According to ML-r2SCAN+U+rVV10, NiHfCl$_{6}$ [C2] has an electron effective mass of 12.2 electron masses.